Surrogate-model predictions

compound & space group & system & method & result \\
\hline
AlAs & F-43m & Nb migration by the interstitial mechanism, zinc-blende, charge +1 & ML-estimated HSE06 & kinetic barrier to long-range diffusion 1.76 eV \\
TiO2 & I41/amd & interstitial Mn atoms [0], anatase & estimated r2SCAN & migration barrier 0.87 eV \\